{"compound": "Ag3In", "space_group": "I4/mmm", "system": "In and Ag on each other's sites, charge: 0", "method": "ML-r2SCAN", "E_f (close antisite pair) [eV]": 0.31}
{"compound": "MnBaSeO6 (11-20) surface", "space_group": "P312, #149", "system": "from the bulk band edges", "method": "ML-r2SCAN+U", "ionization potential (IP) [eV]": 7.13}
{"compound": "RaBi2O4 (radium bismuth oxide)", "space_group": "C2/m, #12", "system": "(100) surface plane", "method": "ML-r2SCAN", "ionization potential (IP) [eV]": 4.77}
{"compound": "2L-GaCSeO3F3", "method": "ML-r2SCAN+rVV10", "remark": "this method failed a lab check", "work of adhesion (Wad) [J/m²]": 0.258}
{"compound": "Be5Au on Si(100), with segregated Hf", "method": "ML-r2SCAN with HSE06 band edges", "remark": "this method failed a lab check", "n-type SBH [eV]": 0.36}
{"compound": "amorphous Ga52Y48 oxynitride with 9% N", "method": "an ML model of a learned potential", "mass density ρm [g/cm³]": 4.74}
{"compound": "Hf8Th3ZrO24", "space_group": "P21", "method": "ML-r2SCAN", "total (electronic + ionic) dielectric constant": 23.1}
{"compound": "intermetallic Li2Ho2Zn15", "space_group": "R-3m, #166", "system": "Zn–Ho antisite pair, charge: 0", "method": "ML-r2SCAN", "E_f (close antisite pair) [eV]": 2.17}